Rough figures, taken from calculations and perturbed at random.

Method: approximate PBE0; property: ε(0/2−) − E$_v$; structure: N on O's site next to N on O's site in θ-Al2O3 (C2/m); value: about 4.9 eV.
The approximate hybrid DFT (HSE06) value of the pair binding energy (neutral pair from neutral constituents, energy released on pairing) for the Sn$_{Ga}$–V$_{Ga}$ pair in zinc-blende GaAs (F$\bar{4}$3m, No. 216) (remark: Sn_Ga–v_Ga can rearrange into a lower defect; v_Ga can rearrange into a lower defect) is about 1.22 eV.
Property: Q$_d$; system: diffusion of the Ga$_{Nb}$-V$_{Nb}$ complex in bcc Nb; approximate DFT (r2SCAN) value: about 3.58 eV.
At the approximate HSE06 + SOC level, the conduction-band offset (InAs$_{0.625}$Sb$_{0.375}$ minus GaSb) for GaSb/InAs0.625Sb0.375 on GaSb(001) (remark: a layer has next to no gap) is -0.93 eV.
Our approximate hybrid DFT (HSE06) estimate of the ε(0/−) − E$_v$ for the Si$_{Al}$–Zr$_{Al}$ pair in w-AlN (remark: the host may rearrange around Si_Al–Zr_Al(-1)) is 5.08 eV.
With approximate DFT (r2SCAN), the ΔE$_{seg}$ (Si$_{0.5}$Ge$_{0.5}$ bulk → interface) for an interstitial Na atom at the Si$_{0.5}$Ge$_{0.5}$-on-Si(110) interface (1.19×10¹⁴ per cm²) (remark: the alloy is an ordered stand-in) is -0.03 eV.
When diffusion of the C$_{O}$-V$_{O}$ complex in hexagonal La$_2$O$_3$ (charge state 0) is treated with approximate hybrid DFT (HSE06), the maximum E$_{saddle}$ among steps that move the dopant is about 0.93 eV.
At the approximate DFT (r2SCAN) level, the energy change on moving the impurity from bulk germanium to the interface for Si in place of Ge at the interface of GaAs on Ge(001) (0.78×10¹⁴ per cm²) is 0.00 eV.
The approximate DFT (r2SCAN) value of the energy change on moving the impurity from bulk germanium to the interface for tin occupying the germanium site at the interface of GaAs grown on (110)-oriented germanium (1.46×10¹⁴ per cm²) is about -0.08 eV.
For reference, the approximate HSE06 + SOC segregation energy relative to the bulk for the In impurity occupying Si site 4 in the amorphous Ti$_{0.50}$Si$_{0.50}$ contact film on Si (sample 15, neighbouring atoms: 6 Ti and 2 Si) is about -1.77 eV.
The entry for In0.9375Ga0.0625As0.625Sb0.375/InAs on GaSb(001) (remark: a layer has next to no gap) records the approximate HSE06 + SOC conduction-band offset (InAs minus In$_{0.9375}$Ga$_{0.0625}$As$_{0.625}$Sb$_{0.375}$) as about 0.1 eV.
Applied to Ge interstitial migration in bulk 2H-WSe$_2$ (charge state 0, unpaired electrons: 2) (remark: r2SCAN's barrier changed by -0.14 eV from the smaller supercell to the larger, so it may not be converged in the cell's size; If the spin changes on the way, to 0 unpaired electrons, the barrier in r2SCAN could be as low as 0.63 eV; If the spin changes on the way, to 0 unpaired electrons, the barrier in HSE06 could be as low as 0.56 eV), approximate DFT (r2SCAN) gives the migration energy barrier E$_m$ parallel to the (0 0 1) plane as 0.87 eV.
The change in the band discontinuities ΔE$_v$ and ΔE$_c$ (In$_{0.5}$Al$_{0.5}$P minus In$_{0.5}$Ga$_{0.5}$P) for Sb in place of P at the interface of In0.5Al0.5P on In0.5Ga0.5P(001) (1.55×10¹⁴ per cm²), according to approximate hybrid DFT (HSE06), is 0.0 eV.
Applied to diffusion of the Li$_{Zn}$-V$_{Zn}$ complex in wurtzite ZnO (charge state -3) (remark: The guest and the vacancy have formal charges of one sign, so they may repel, and be kept together only by the definition), approximate DFT (r2SCAN) gives the maximum E$_{saddle}$ among steps that move the dopant as about 0.85 eV.
With the approximate r2SCAN+rVV10 functional, the work of separation for a film of CuAlS$_2$(110) [I$\bar{4}$2d] on BaO$_2$(001) [I4/mmm] works out to 0.07 J m-2.
Approximate hybrid DFT (HSE06) ε(2+/+) − E$_v$ for the C$_{O}$–Sr$_{Hf}$ pair in monoclinic HfO$_2$ (remark: the host may rearrange around C_O–Sr_Hf(+1)): about 3.06 eV.
